Surrogate-model predictions

## P42/mnm MoO2(101) on P-3m1 La2O3(0001)
surrogate r2SCAN+rVV10 results
remark: this method failed a lab check: work of separation
work of separation: 1.7 J/m²

## cubic RuS₂(100)/orthorhombic SrHfO₃(010) junction
surrogate r2SCAN+rVV10 results
work of separation: 1.1 J/m²